Surrogate-model predictions

[estimated HSE] θ-Al2O3 [C2/m], La on Al's site next to interstitial Be (remark: shallow levels aren't counted): (+2/0) defect level above the top of the valence band = 4.92 eV
[ML-estimated HSE] bixbyite indium(III) oxide, F(O)-Na(In) complex (remark: shallow levels aren't counted): (0/-1) defect level above the top of the valence band = 0.75 eV
[estimated HSE] beta-gallium(III) oxide [C2/m], Be(i)-Ni(i) complex (remark: shallow levels aren't counted): (+3/+2) defect level above the top of the valence band = 2.35 eV